# Approximate values from a learned model for materials that may not exist

## BiCuW₂O₈ [#2], vanadium substituting for Cu
ML-HSE06 hybrid DFT results
remark: further charges may be stable
transition level above valence band (+1/0): 1.79 eV

## MnRu2Se5 [C2/m], neutral Mn vacancy, Mn-rich
ML-r²SCAN+rVV10 results
defect formation energy: 2.05 eV

## Sr3(BO3)2 [Fmm2], interstitial O
ML-DD-RSH-CAM results
remark: further charges may be stable
transition level above valence band (0/-1): 3.64 eV

## monolayer InSe contacted by CoSi₂ (111)
ML-r²SCAN+rVV10 results
unrelaxed work of separation: 0.32 J/m²

## Al0.125Ga0.875N/In0.3125Al0.4375Ga0.25N on GaN(10−10)
ML-HSE06+SOC results
remark: this method failed a lab check
hole barrier from the first layer into the second: -0.12 eV

## Na₅TaO₅ [#15], at 300 K
ML-r2SCAN meta-GGA results
isotopically pure lattice thermal conductivity: 3.06 W/(m K)

## Si₃₁.₆Ta₅.₁O₃₈N₂₅.₃ glass
ML-r2SCAN meta-GGA results
remark: a learned potential made the glass
formation energy: -2.05 eV/atom

## amorphous Ta37Sn31Ti16As16 oxide
ML-r²SCAN+rVV10 results
remark: a learned potential made the glass
Young's modulus: 94 GPa

## Co₂Si (100) [Pnma]/MgMoN₂ (0001) [P6₃/mmc]
ML-r²SCAN+rVV10 with HSE06 band edges results
remark: this method failed a lab check
electron barrier: 1.55 eV

## Cd₇SnP₁₆ [#1], (0 1 1̄) slab
ML-r2SCAN meta-GGA results
ionization potential: 4.94 eV

## La₃Pt₂Zn₉ [#71]
ML-r2SCAN meta-GGA results
bulk modulus: 82 GPa

## Mg₂GeS₄ [#11], (1 0 1̄) slab
ML-r2SCAN meta-GGA results
ionization potential: 6.22 eV

## amorphous SiO₂/HfO₂ with a mixed-oxide dipole layer (75% Nb, 25% Gd)
ML-r2SCAN meta-GGA results
remark: a learned potential made the glass; this method failed a lab check; the HfO2 is largely crystalline
threshold shift: -0.186 V

## BaAgSeBr [#129], (1 0 2) slab, from the bulk band edges
ML-r2SCAN meta-GGA results
ionization potential: 4.63 eV

## MnF₃ [#62]
ML-r²SCAN+U and HSE06 results
static permittivity: 6.7

## TaP (001) [I4₁md]/BaO₂ (001) [I4/mmm]
ML-r²SCAN+rVV10 with HSE06 band edges results
remark: this method failed a lab check
electron barrier: 2.57 eV

## TlYO₄ [#14]
ML-r2SCAN meta-GGA results
hole mass: 2.49 m_e

## amorphous Zn54Mg23Sn17W6 oxide
ML-r2SCAN meta-GGA results
remark: a learned potential made the glass
static dielectric constant: 13.7

## BaPt₄As₁₂ [#204], diffusion of interstitial As, path: the easiest
ML-r²SCAN on a learned potential's paths results
migration barrier: 0.57 eV

## β-Al₀.₇₅In₀.₅Ga₀.₇₅O₃/β-AlGaO₃ heterostructure, strained to β-Ga₂O₃ (001)
an ML model of a dielectric-dependent hybrid+SOC results
remark: this method failed a lab check
electron barrier from the first layer into the second: 0.84 eV

## Cu2As on InAs(001)
ML-r2SCAN meta-GGA results
interface energy: 0.49 J/m²

## InMo₃O₆ [#189]
ML-r2SCAN meta-GGA results
energy of formation: -1.76 eV per atom

## ZrO₂ (100) [Pca2₁]/ZnGeAs₂ (100) [I4̄2d]
ML-r²SCAN+rVV10 with HSE06 band edges results
valence offset (film less substrate): -3.99 eV

## La₂TaNi₄Se₅ [#63]
ML-r2SCAN meta-GGA results
plasma frequency: 1.60 eV

## SnS₂O₃ [#156]
ML-HSEsol results
predicted band gap: 2.77 eV

## Bi4Mg13Al12 [I-43m]
ML-r2SCAN meta-GGA results
predicted band gap: 0.00 eV

## HfSiS (001) [P4/nmm]/Cu₂MgSiS₄ (010) [Pmn2₁]
ML-r²SCAN+rVV10 with HSE06 band edges results
remark: this method failed a lab check
electron barrier: 1.78 eV

## Zr₆IrAs₂ [#189]
ML-r2SCAN meta-GGA results
remark: without LO-TO splitting
top optical phonon: 236 cm⁻¹

## BaCo₄Cu₂O₇ [#152]
ML-r²SCAN+U results
remark: without LO-TO splitting
top optical phonon: 669 cm⁻¹

## bilayer of VNi₂Te₃
ML-r²SCAN+rVV10 results
remark: this method failed a lab check
work of separation: 0.357 J/m²

## Si9InGa2 [P-1]
ML-r2SCAN meta-GGA results
predicted band gap: 0.00 eV

## GaS (0001) [P6₃/mmc]/CuAlS₂ (110) [I4̄2d]
ML-r²SCAN+rVV10 with HSE06 band edges results
valence offset (film less substrate): 0.16 eV